# Machine-learning estimates for possibly hypothetical materials

| crystal | theory | areal energy density of the interface [J/m²] |
|---|---|---|
| Y5Sn3 on GaN(10-10) | ML-DFT-r2SCAN | 0.04 |
| 4H-SiC(000-1) contacted by Rh | ML-DFT-r2SCAN | -0.51 |